compound, symmetry, method, CBM effective mass [mₑ]
Cs5AuBi2, R-3m, ML-r2SCAN+rVV10, 0.23
Hg4BeIn2Te8, I-4m2, ML-r2SCAN+rVV10, 0.07
Zr₂Se₃O, R3̄m, "ML-HSE06 with spin-orbit coupling where it matters, over all directions", 0.5
K₂TlLuF₆, Fm3̄m, ML-r2SCAN, 0.8
C2H6Sn2, C2/c, ML-r2SCAN+rVV10, 0.5
Ag₂Mg₂SiO₅, C2, ML-r2SCAN, 0.5
Bi₂ZnO₅, Pbca, ML-r2SCAN, 0.4
InPSeS₃, P1, ML-r2SCAN, 1.0